Output of a DFT surrogate (not simulated directly)

compound	symmetry	functional	predicted Eg^SOC [eV]
orthorhombic Rb3GeO2F2	Cmcm, no. 63	ML-HSE06	3.7